Estimates, from a fitted model

Each compound, then its ML-estimated band gap [electronvolts]
Mn3Sb2O8: 2.49
Bi1.8Ba0.2Te2S: 0.31
LiAlS2: 4.84
Cs3Nb1.9Ta0.1AsSe11 (space group Cc): 1.38
NiI1.7F0.3: 2.12
MnP2: 0.38
Al2Ag2Sb2S3Cl8: 2.73
InAs0.9Pd0.1: 0.63
CuH16C4N6Br0.8Cl3.2: 3.00
K10Zn4Se17Sn4: 2.21
GaBi(WO3)3: 1.56
Cu6Ge6H12Se24: 1.55
SiSnTe3: 0.73
SnS0.5Te0.5: 0.65
Cs2K3Sc2BiTe7: 1.11
Ag2Co2S3O12: 3.68